Estimates from a network trained on simulations for possibly hypothetical materials (not first-principles results)

We ran ML-r2SCAN+rVV10 on AlSiH13C9N10O11 in P2_1/m, no. 11 and found that its electron effective mass m* is 5.3 m0. We ran ML-r2SCAN+rVV10 on Tl3ZnCl5 in Pa-3, no. 205 and found that its electron effective mass m* is 0.98 m0. We ran ML-r2SCAN+rVV10 on Se9H6FeTe8 in P-1, no. 2 and found that its electron effective mass m* is 0.75 m0. When AgAl5Se8 in C2, no. 5 is calculated with ML-r2SCAN+rVV10, without spin-orbit coupling, over all directions, the electron effective mass m* is 0.257 m0. When Gd5Lu3Zn2Si3O20 in Cm, no. 8 is calculated with ML-r2SCAN, without spin-orbit coupling, over all directions, the electron effective mass m* is 0.63 m0. When Zr2Cr3Si7N16 in Pc, no. 7 is calculated with ML-r2SCAN, the electron effective mass m* is 5.0 m0. When B9Si6O26 in P1 is calculated with ML-r2SCAN, the electron effective mass m* is 16.9 m0. When TlPbOI in C2/m, no. 12 is calculated with ML-r2SCAN, the electron effective mass m* is 0.36 m0. When TlGa2AlS6 in C2/c is calculated with ML-r2SCAN, the electron effective mass m* is 0.44 m0. When NaH4IO6·H2O in P-1, no. 2 is calculated with ML-r2SCAN+rVV10, the electron effective mass m* is 0.76 m0. When C10H14N2O6 in C2, no. 5 is calculated with ML-r2SCAN+rVV10, the electron effective mass m* is 5.1 m0. We ran ML-r2SCAN on Rb7Au5O2 in C2, no. 5 and found that its electron effective mass m* is 0.59 m0.